Approximate values from a learned model for real and hypothetical materials (not calculations)

When a (110) slab of CaFeNiGe₂ (calcium iron nickel germanide) in I4̄m2 is calculated with ML-RPBE, the E_ads(O) from RPBE is -0.65 eV.

When a (111) slab of LaTa₄Ge₂ (lanthanum tantalum germanide) in Cmmm is calculated with ML-RPBE, the E_ads(O) from RPBE is -2.38 eV.

We ran ML-RPBE on a (001) slab of CaCu₃Ga intermetallic in I4mm and found that its RPBE adsorption energy of CO is -0.73 eV.

When a (100) slab of LTT La₂NiO₄ is calculated with an ML model of the study of adsorption in HSE06+D4 (starting from r2SCAN+rVV10's structures), the adsorption energy ΔE_S calculated with HSE06+D4 is -0.66 eV.

We ran ML-RPBE on a (112) slab of TiNiPt₅Al intermetallic in P4/mmm and found that its E_ads(C) from RPBE is 2.33 eV.

When a (112̄0) slab of Al₅CN₄ in R3m is calculated with ML-RPBE, the E_ads(H) from RPBE is -1.11 eV.

We ran ML-r2SCAN on a (001) slab of Lu₃Pd₃Ga₈ intermetallic in Immm and found that its r2SCAN-calculated sulfur adsorption energy ΔE_S is -2.49 eV.

When a (100) slab of LaRh₁₄Pt intermetallic in Cmmm is calculated with an ML model of the study of adsorption in HSE06 (starting from r2SCAN's structures), the HSE06-calculated oxygen adsorption energy ΔE_O is -0.13 eV.